Rough figures, taken from calculations and perturbed at random.

In the approximate r2SCAN+rVV10 with HSE06 band edges description of Pnnm CaBr2(010) on I-42d ZnSiAs2(110), the valence offset (film less substrate) is about -2.8 eV.
The approximate HSE06+SOC functional places the hole barrier from the first layer into the second for the Al<sub>x</sub>Ga<sub>1−x</sub>N (x = 0.4375)/In<sub>0.0625</sub>Al<sub>0.75</sub>Ga<sub>0.1875</sub>N interface on a (0001) GaN substrate (remark: this method failed a lab check: barrier for holes) at 0.08 eV.
The entry for the B_Si defect coordinated to 2 Hf and 4 Si at site 4 in plane 2 of Si/a-Hf<sub>0.50</sub>Si<sub>0.50</sub> junction sample 3 records the approximate r2SCAN (VASP, unrelaxed, k points: 4, spin orbit: False) shift of the electron barrier as 0.1 eV.
Our approximate r2SCAN estimate of the segregation energy (from the interior of GaAs) for the sodium interstitial defect at the interface formed by GaAs on the (110) face of germanium (1.46×10¹⁴ cm⁻²) is -0.1 eV.
Modelling Sb in place of As or P at the interface of In0.5Ga0.5As on InP(001) (1.43×10¹⁴ per cm²) with approximate HSE06, one finds that the partition energy (inside In0.5Ga0.5As less inside InP) is about -0.05 eV.
Here the binding energy (positive if they attract) (between neutral defects) for the P–As complex (P<sub>Si</sub>–As<sub>Si</sub>) in 4H-silicon carbide (P6<sub>3</sub>mc) is given by approximate HSE06 as about 0.18 eV.
